Machine-learning estimates, not calculations

crystal, functional, remark, work of separation [J/m2]
Pd(110)/NbIr3(100) interface, estimated r2SCAN+rVV10, -, 4.72
Pd(110)/NaInSe2(10-14) interface, estimated r2SCAN+rVV10, this method failed a lab check: work of separation, 1.74
YPd3(100)/Au(100) interface, estimated r2SCAN+rVV10, -, 3.59
cubic TaN(100)/LaCrO3(001) interface, estimated r2SCAN+rVV10, this method failed a lab check: work of separation, 2.12
GaAs(110)/FeSe2(010) interface, estimated r2SCAN+rVV10, -, 0.56
Pmmn Cu3Al(100) on R-3m LiPb(01-12), estimated r2SCAN+rVV10, -, 1.56
Pnma Ni2Ge(100) on P6/mmm YSi2(11-20), estimated r2SCAN+rVV10, -, 2.87
LiPb(11-20)/YNbO4(010) interface, estimated r2SCAN+rVV10, this method failed a lab check: work of separation, 0.79
Mo(110)/WSi2(101) interface, estimated r2SCAN+rVV10, -, 4.33
LaOCl(001)/ZnCr2O4(100) interface, estimated r2SCAN+rVV10, -, 1.33
TaTe2(20-1)/La2O2Te(101) interface, estimated r2SCAN+rVV10, this method failed a lab check: work of separation, 0.66
Hf(10-11)/Cd(10-11) interface, estimated r2SCAN+rVV10, -, 2.97
TaO2(110)/Os(0001) interface, estimated r2SCAN+rVV10, -, 2.28
ZrTe5(021)/Nb(110) interface, estimated r2SCAN+rVV10, -, 2.15
Li3Sb(100)/SrO(100) interface, estimated r2SCAN+rVV10, -, 0.96
Ta(110)/Si2N2O(110) interface, estimated r2SCAN+rVV10, this method failed a lab check: work of separation, 2.68
Y2BiO2(001)/ZrW2(110) interface, estimated r2SCAN+rVV10, -, 3.1
PtGe2(010)/Gd2BiO2(103) interface, estimated r2SCAN+rVV10, -, 1.19
NbRh3(100)/RbLuS2(10-11) interface, estimated r2SCAN+rVV10, this method failed a lab check: work of separation, 1.25
CaBr2(110)/LaTaO4(001) interface, estimated r2SCAN+rVV10, -, 0.6
Au(001)/Al2O3(0001) (corundum type), estimated r2SCAN+rVV10, this method failed a lab check: a work of adhesion's change between two substrates, 0.98
Au(110)/AgSbF6(110) interface, estimated r2SCAN+rVV10, this method failed a lab check: work of separation, 0.72
YP(100)/Cu2CdSnS4(001) interface, estimated r2SCAN+rVV10, this method failed a lab check: work of separation, 1.07
W2C(010)/NiAs(10-10) interface, estimated r2SCAN+rVV10, -, 2.91